Learned estimates of DFT results for real and hypothetical materials:

1. amorphous Pb61Zn23La8W8 oxide: ML-r²SCAN+rVV10 (remark: a learned potential made the glass) formation energy -1.67 eV/atom
2. amorphous 74.2SnO2–12.4Al2O3–13.5GeO2 (mol%): ML-DFT (r2SCAN) (remark: a learned potential made the glass) static dielectric constant 13.0
3. ZrGeTe (P4/nmm, No. 129), neutral Ge vacancy defect, germanium chemical potential at its upper limit: ML-DFT (r2SCAN) formation energy 1.87 eV
4. ZnCdGe2As4 (I-4, No. 82), Zn vacancy defect, Δμ at the growth limit of lowest defect ΔH_f: ML-r²SCAN+rVV10 with HSE06 band edges (remark: further charges may be stable) formation energy with Fermi level in mid gap 1.25 eV
5. monoclinic Ni3Sn4(20-1) on a tetragonal TaBO4(110) substrate: ML-r²SCAN+rVV10 with HSE06 band edges (remark: this method failed a lab check) electron barrier 0.85 eV
6. Rb3VSe3S (Pnma, No. 62), (1 0 0) facet: ML-r²SCAN+rVV10 surface energy 0.29 J/m²
7. Sr2Mg5As2O12 (C2/m, No. 12): ML-hybrid DFT (HSE06) formation energy -2.38 eV per atom
8. AlMgSb (F-43m), (110) surface: ML-DFT (r2SCAN) adsorption energy of H by r2SCAN -0.19 eV
9. a-Al2O3 with a Ta3W overlayer: ML-DFT (r2SCAN) (remark: a learned potential made the glass) unrelaxed work of separation 3.08 J/m²
10. tetragonal CuAl2(110)/orthorhombic FeSe2(001) stack: ML-r²SCAN+rVV10 (remark: this method failed a lab check) work of separation 1.71 J/m²
11. Bi4(BO3)4(O2) (Cm, No. 8): ML-DFT (r2SCAN) electronic permittivity by r2SCAN 4.73
12. Fe(110) contact to monolayer PbI2: ML-r²SCAN+rVV10 unrelaxed work of separation 1.32 J/m²